a-Ga40Ir12Sc48 / ML-r2SCAN (remark: a learned potential made the glass) / formation energy: -0.55 eV/atom
Na4FeAgBi2 in C2/m / ML-HSE06 / estimated band gap: 0.47 eV
Na4MgWO6 in C2/m / ML-HSE06 / electronic permittivity: 3.19
Nb2O5 in P1 / ML-r2SCAN+rVV10 / mean electron effective mass: 1.47 m_e
P-3m1 BaMg2As2(0001) on C2/m As2Te3(001), fit 2 / ML-r2SCAN+rVV10 with HSE06 band edges / valence offset (film less substrate): 0.03 eV
monolayer Bi2Te3 on Ru(10-11) / ML-r2SCAN+rVV10 / unrelaxed work of separation: 2.98 J/m²
amorphous As3Se87S10 / ML-r2SCAN with HSE06's shift (remark: a learned potential made the glass; this method failed a lab check) / estimated Tauc gap: 1.51 eV
film of orthorhombic AlGaN2(010) [wurtzite (10-10)] on orthorhombic Ag2GeO3(010) / ML-r2SCAN+rVV10 (remark: this method failed a lab check) / work of separation: 2.10 J/m²
CuNiSeS in R3m / ML-r2SCAN / estimated band gap: 0.00 eV
Sc3TlN4 in P63/mmc / ML-r2SCAN / formation energy: -1.33 eV/atom
Ir(001) on top of rock salt-type BaO(001) / ML-r2SCAN+rVV10 with HSE06 band edges / electron barrier: 1.61 eV
SrSiO3 (strontium metasilicate) in P4/mbm, (110) face / ML-r2SCAN+U+rVV10 / ionization energy: 5.70 eV
PbTeO3 in P41 / ML-G0W0 with spin-orbit coupling / estimated band gap: 4.16 eV
SrRhSiN in P4/nmm, (101) face / ML-RPBE / adsorption energy of H by RPBE: -0.54 eV
Zr2TiO6 in P2/c / ML-r2SCAN / shear modulus: 86 GPa
MgTi4V7O16 in R-3m, at 300 K / ML-r2SCAN+U / isotopically pure lattice thermal conductivity: 18.2 W/(m K)
PbOF in Immm / ML-r2SCAN+rVV10 / bulk modulus: 83 GPa
solid solution of barium in gold at a temperature of 600 K / ML-r2SCAN / free energy of segregation to grain boundaries: -1.63 eV
I in hcp Co at 800 K / ML-r2SCAN / free energy of segregation to grain boundaries: -1.14 eV
SrZnO2 (strontium zinc oxide) in P3121, (01-12) face / an ML model of the study of adsorption in HSE06 (starting from r2SCAN's structures) / adsorption energy of O by HSE06: 2.05 eV
TlGeS in R-3m, (10-14) face / ML-r2SCAN / work function: 4.28 eV
K3Si6Ge3Te6As11 in P41, vacant As site / ML-HSE06 (remark: further charges may be stable) / transition level above valence band (0/-1): 0.84 eV
Lu4Ga2O9 in P21/c, (20-1) face / ML-r2SCAN / surface energy: 1.30 J/m2
a-HfO2 covered by PbTc / ML-r2SCAN (remark: a learned potential made the glass) / unrelaxed work of separation: 0.26 J/m²